Estimates for ideal, clean interfaces

{"compound": "Pa-3 PdAs2(100) on P-6m2 WN(0001)", "method": "surrogate r2SCAN+rVV10", "work of interfacial separation [J m-2]": 3.29}
{"compound": "CsCl-type TbMg(110) deposited on hexagonal YB2(10-10)", "method": "surrogate r2SCAN+rVV10", "work of interfacial separation [J m-2]": 3.08}
{"compound": "B1 ErAs(100) deposited on hexagonal PtSn(10-11)", "method": "surrogate r2SCAN+rVV10", "work of interfacial separation [J m-2]": 1.8}
{"compound": "rhombohedral RbNdS2(10-11) deposited on trigonal CaI2(0001)", "method": "surrogate r2SCAN+rVV10", "work of interfacial separation [J m-2]": 0.16}
{"compound": "Fm-3m Al(110) on Pnma SrNbO3(100)", "method": "surrogate r2SCAN+rVV10", "work of interfacial separation [J m-2]": 1.91}
{"compound": "bct In(101) deposited on cubic CuI(110)", "method": "surrogate r2SCAN+rVV10", "remark": "this method failed a lab check: work of separation", "work of interfacial separation [J m-2]": 0.49}
{"compound": "tetragonal V3B2(100) deposited on tetragonal Pb2ZrTiO6(110) [perovskite (100)]", "method": "surrogate r2SCAN+rVV10", "remark": "this method failed a lab check: work of separation", "work of interfacial separation [J m-2]": 3.11}
{"compound": "orthorhombic SrGa2Te4(010) deposited on tetragonal PdSe(100)", "method": "surrogate r2SCAN+rVV10", "work of interfacial separation [J m-2]": 0.73}